Approximate values from a learned model.

## amorphous SiO<sub>2</sub>/HfO<sub>2</sub> gate stack with 75% La–25% Na oxide dipole layer
ML-DFT-r2SCAN results
remark: a learned potential made the glass; this method failed a lab check; the HfO2 is largely crystalline
threshold shift: -0.968 V

## amorphous SiO<sub>2</sub>/HfO<sub>2</sub> gate stack with 50% Be–50% Nb oxide dipole layer
ML-DFT-r2SCAN results
remark: a learned potential made the glass; this method failed a lab check; the HfO2 is largely crystalline
threshold shift: -0.029 V